Surrogate-model predictions

crystal, theory, remark, work of interfacial separation [J/m2]
BaSiO3(001) (P2_12_12_1) with a KAgO(110) (I4/mmm) overlayer, ML-r2SCAN+rVV10, -, 0.56
CaS(100) (Fm-3m) with a Pt2Si(101) (I4/mmm) overlayer, ML-r2SCAN+rVV10, this method failed a lab check: work of separation, 1.03